Estimated by a model fitted to DFT

At the estimated HSE06 level, a complex of an interstitial Fe atom and an interstitial Mn atom in θ-aluminum oxide (C2/m) (remark: shallow levels aren't counted) shows a trap level Et − Ev (3+/2+) of 2.19 eV.
At the ML-predicted HSE06 level, a complex of a Mg-for-In substitution and an O self-interstitial in bixbyite indium(III) oxide (Ia-3) (remark: shallow levels aren't counted) shows a trap level Et − Ev (+/0) of 1.21 eV.
According to ML-predicted HSE06, Pd on Si's site next to Se on Si's site in diamond cubic Si (Fd-3m) (remark: shallow levels aren't counted) has a trap level Et − Ev (+/0) of 0.71 eV.
According to ML-predicted HSE06, Y on Zr's site next to a vacancy of Zr in HfZrO4 (Pc) (an ordered alloy) (remark: shallow levels aren't counted) has a trap level Et − Ev (2-/3-) of 1.89 eV.
At the ML-predicted HSE06 level, a complex of a B-for-Hf substitution and an interstitial Li atom in monoclinic hafnia (remark: shallow levels aren't counted) shows a trap level Et − Ev (-/2-) of 5.12 eV.
According to estimated HSE06, interstitial H next to interstitial Na in hexagonal La2O3 (P-3m1) (remark: shallow levels aren't counted) has a trap level Et − Ev (2+/0) of 3.21 eV.
At the ML-HSE06 level, a complex of a C-for-Si substitution and a S-for-N substitution in β-silicon nitride (remark: shallow levels aren't counted) shows a trap level Et − Ev (0/-) of 3.37 eV.
At the ML-predicted HSE06 level, Zr on Ga's site next to interstitial Cl in wurtzite GaN (P63mc) (remark: shallow levels aren't counted) shows a trap level Et − Ev (+/0) of 2.06 eV.
At the estimated HSE06 level, a complex of a C-for-Al substitution and a N self-interstitial in wurtzite aluminum nitride (P63mc) (remark: shallow levels aren't counted) shows a trap level Et − Ev (0/2-) of 4.08 eV.